Estimates, from a fitted model

Columns: ML-estimated band gap [eV]; ML-estimated melting point T_m [kelvin]; ML-estimated static dielectric constant; ML-estimated Young's modulus [GPa]; ML-estimated average volume per atom [Å³ per atom]
Ag0.06Cu0.94GaTe2 = 1.26, 1100, 12, 64, 27.1
OsSe0.05S1.95 (Pa-3) = 1.94, 1900, 18, 330, 14.92
BiCuIO2 = 1.40, 1000, 26, 55, 19.26
CsHO3Sn = 3.85, 1000, 9, 58, 15.99
CsY0.89La0.11ZnSe3 = 2.49, 1500, 11, 40, 30.1
FeNbS4 (P2/c) = 0.70, 1300, 21, 75, 18.39
I3O6Sm3W = 2.60, 1800, 15, 78, 19.82
InAs0.65Sb0.35 = 0.14, 970, 16, 64, 30.1
Ba6Cs2KN6Rh = 0.44, 1000, 18, 31, 28.1
BAs0.97N0.03 (F-43m) = 1.66, 1900, 10, 280, 13.53
As2O11Sr2Te2 (P21/m) = 4.15, 1300, 10, 79, 15.07
Mg2Sn0.12Si0.88 = 0.70, 1300, 21, 100, 21.9
RbCeCdSe3 = 2.32, 1400, 10, 35, 31.3
TaPb0.3Ba0.7Se2 = 0.57, 1700, 18, 76, 25.1
Cs2SnBr0.22Cl5.78 = 4.44, 790, 6.2, 14, 31.1
Cr3In5S12 (P21/m) = 1.33, 1400, 18, 76, 20.2
Br2H6MgP2 = 4.69, 450, 6.6, 23, 16.35
Ge4O3S = 2.03, 910, 14, 58, 17.31
ZrNI0.08Cl0.92 = 2.68, 1600, 15, 74, 18.25
Eu6S14Zn6Zr = 2.12, 1600, 13, 73, 22.4
RbSmZnSe3 = 2.46, 1400, 11, 42, 29.1
Dy3InS6 = 2.07, 1600, 18, 90, 22.4
Pb0.97Sr0.03Se = 0.27, 1300, 260, 67, 28.9
Ba0.96Ca0.04B6 (Pm-3m) = 2.36, 2600, 12, 290, 11.12